# ML estimates for possibly hypothetical materials

With ML-r2SCAN, we obtain for Ti₃Re₂IrPt₁₄ (space group I222) a plasma frequency of 2.85 eV.

With ML-r2SCAN, we obtain for Ti₆AlNiB₃N₄ (space group Cmcm) a plasma energy in r2SCAN of 2.82 eV.

Calculations on Ti₂Ni₂Zn₃ (space group R3̄m) with ML-r2SCAN yield a plasma frequency of 2.92 eV.

With ML-r2SCAN, we obtain for ScZr₅Bi₃ (space group P6₃/mcm) a plasma frequency of 2.53 eV.

Calculations on Mg₃ZnAl₃Ge₂ (space group P6̄2m) with ML-r2SCAN yield a plasma frequency of 5.02 eV.

With ML-r2SCAN+U, we obtain for Cr₃Ta₈O₂₄ (space group Pmm2) a plasma frequency of 1.25 eV.

With ML-r2SCAN, we obtain for MgPdIn (space group Pnma) a plasma frequency of 5.70 eV.

Calculations on YGe₃Mo₂Se₅ (space group P4̄2m) with ML-r2SCAN+rVV10 yield a plasma frequency of 2.20 eV.